formula & space group & case & functional & remark & result \\
\hline
BaYMnS4 & P-1 & - & ML-r2SCAN+rVV10 & - & valence-band hole effective mass 2.8 m0 \\
tetragonal Cu2AlBSe4 & I-4 & Co substitutional on Cu & ML-r2SCAN with HSE06 band edges & further charges may be stable & ε(+/0) − Ev 0.9 eV \\
non-crystalline zinc indium zirconium oxide (Zn0.83In0.09Zr0.08O1.125) & - & - & ML-r2SCAN+rVV10 & a learned potential made the glass & formation energy per atom -1.8 eV atom⁻¹ \\
Nb(110)/LiYF4(101) & - & - & ML-r2SCAN+rVV10 & this method failed a lab check & interface separation energy 0.7 J m⁻² \\